Crystal & Space group & System & Functional & Remark & Result \\
\hline
a-Ge$_{39}$As$_{23}$Se$_{38}$ & - & - & ML-r2SCAN+rVV10 & a learned potential made the glass & ρ 4.75 g/cm^3 \\
Ba$_{2}$RhTaO$_{6}$ & I4/m & Rh$_\text{Ba}$, in the growth environment that most promotes this defect & ML-r2SCAN with HSE06 band edges & further charges may be stable & ΔH$_{f}$ (E$_{F}$ = E$_{VBM}$ + E$_{g}$/2) 2.78 eV \\
ML BiOBr/Y(0001) & - & - & ML-r2SCAN+rVV10 & - & energy per unit area to separate the interface into unrelaxed slabs 1.71 J/m² \\
Ra6Zn2CuF18 & Cmce & - & ML-r2SCAN+U & - & modulus of rigidity (G) 25.5 GPa \\
a-Al$_{35}$Ni$_{12}$C$_{17}$H$_{36}$ (ρ = 2.254 g/cm³) & - & - & ML-r2SCAN+rVV10 & a learned potential made the glass & modulus of elasticity in tension 146 GPa \\
Sr$_{2}$ZnTeMo$_{2}$O$_{8}$ & P6$_{3}$mc & - & ML-r2SCAN & - & predicted band gap 2.71 eV \\
beryllium aluminate & Fd$\bar{3}$m & vacancy-mediated oxygen self-diffusion, ion charge: -2, path: the easiest & ML-HSE06 on a learned potential's paths & - & activation barrier for hopping 1.58 eV \\
a-(SiO$_{2}$)$_{0.582}$(Al$_{2}$O$_{3}$)$_{0.27}$(Sc$_{2}$O$_{3}$)$_{0.085}$(Y$_{2}$O$_{3}$)$_{0.064}$ & - & - & ML-r2SCAN & a learned potential made the glass & formation energy -3.16 eV/atom \\